ML estimates for materials that may not exist

Crystal	Space group	Case	Method	Remark	Result
monoclinic Ga2Si2O7	#14	F_O defect, in the growth regime where the defect forms most readily	ML-r2SCAN with HSE06 band edges	further charges may be stable	formation energy with Fermi level in mid gap 0.07 eV
amorphous SiO2/HfO2 with a dipole layer of Pa oxide (3.6×10¹⁴ cations/cm²)	-	-	ML-r2SCAN	a learned potential made the glass; this method failed a lab check; the HfO2 is largely crystalline	threshold shift -0.213 V
monoclinic Bi	#12	dilute Te impurity	ML-r2SCAN+rVV10	-	heat of solution from its element -0.19 eV
hexagonal CsVW2S6	#189	300 K	ML-r2SCAN+rVV10	-	isotopically pure lattice thermal conductivity 10.1 W/(m K)
a-ZrO2/crystalline Mo3WC4 interface	-	-	ML-r2SCAN	a learned potential made the glass; this method failed a lab check	effective work function 4.22 eV
CaGeO3/KNbO3 heterostructure, (001) orientation, at the in-plane lattice constant of SrHf0.25Ti0.75O3	-	-	an ML model of a dielectric-dependent hybrid with spin–orbit coupling	this method failed a lab check	hole barrier from the first layer into the second -0.16 eV
amorphous Si57La24Ta19 oxide	-	-	ML-HSE06	a learned potential made the glass	predicted gap with tail states 5.41 eV
LaAl0.25Sc0.75O3/K0.5Ag0.5TaO3 heterostructure, (001) orientation, at the in-plane lattice constant of LSAT	-	-	an ML model of a dielectric-dependent hybrid with spin–orbit coupling	this method failed a lab check	hole barrier from the first layer into the second -0.29 eV
Ti3Pt on amorphous HfSiO4	-	-	ML-r2SCAN	a learned potential made the glass	unrelaxed work of separation 2.74 J/m²
Ca3SiN3	R-3	neutral N vacancy, N-rich	ML-r2SCAN	-	formation energy 3.51 eV
triclinic YSiB2O5N	#2	-	ML-r2SCAN	-	mean linear thermal expansion at 300 K 4.8 ppm/K
orthorhombic NbCo7	#63	(010) surface	ML-r2SCAN	-	work function 4.56 eV
PbTiO3/CaZr0.5Ti0.5O3 on SrTiO3(001)	-	-	an ML model of a dielectric-dependent hybrid with spin–orbit coupling	this method failed a lab check	hole barrier from the first layer into the second 1.44 eV
orthorhombic Pt2GaNbO8	#65	-	ML-r2SCAN	-	plasma frequency 1.12 eV
monoclinic Ga2O3 (100) covered by ScNbO4 (010)	-	-	ML-r2SCAN+rVV10	this method failed a lab check	work of separation 1.56 J/m²
rhombohedral Mg5Nb3Y8	#166	-	ML-r2SCAN	-	bulk modulus 50.9 GPa